Surrogate-model predictions

Task: estimate the surrogate r²SCAN+rVV10 result for a film of TiN (001) on MgCO₃ (101̄4) (remark: this method failed a lab check: a work of adhesion's change between two substrates).
Answer: interface separation energy 0.63 J/m²

Q: What does surrogate r²SCAN+rVV10 give for Cu₂ZnGeSe₄ (001) on top of SrN₂O₆ (100)?
A: The work of separation per unit area is 0.34 J/m².